Calculated results with some random noise added

α-quartz SiO2, substitutional Sn on the Si sublattice beside substitutional Sn on the Si sublattice
functional: approximate HSE06
binding energy with pair and constituents neutral: -0.32 eV

HfO2 [Pca21], single N atom replacing O in the first coordination shell of N substituting for O
functional: approximate HSE06
binding energy (positive if they attract) (N_O(0) + N_O(+1) → N_O–N_O(+1)): 2.46 eV